formula & space group & system & method & WF [eV] \\
\hline
ErPu3Si2 & Imma & (011) surface & ML-r2SCAN & 2.92 \\
orthorhombic Ca3 In2 Os1 P6 & No. 69 & (130)-oriented surface & ML-r2SCAN & 4.01 \\
Ta5N6 & C2/m & (131) surface & ML-r2SCAN & 3.02 \\
TiFe2Co & F-43m & (110) surface & ML-r2SCAN & 4.55 \\
tetragonal La1 Rh1 Sr2 & No. 129 & (112)-oriented surface & ML-r2SCAN & 2.55 \\
orthorhombic Cr2 N3 & No. 62 & (001)-oriented surface & ML-r2SCAN & 5.25 \\
tetragonal B4 La1 Os4 & No. 86 & (100)-oriented surface & ML-r2SCAN & 3.42 \\
cubic Mn1 Rh2 Sn1 & No. 225 & (111)-oriented surface & ML-r2SCAN & 3.91 \\
trigonal Al5 Mn2 & No. 149 & (11$\bar{2}$2)-oriented surface & ML-r2SCAN+rVV10 & 4.30 \\
tetragonal Ga3 Pd1 Sr1 & No. 107 & (110)-oriented surface & ML-r2SCAN & 3.68 \\
cubic Hf2 Pd1 Re1 & No. 225 & (331)-oriented surface & ML-r2SCAN & 4.07 \\
Sc3SnO & Pm-3m & (111) surface & ML-r2SCAN+rVV10 & 3.96 \\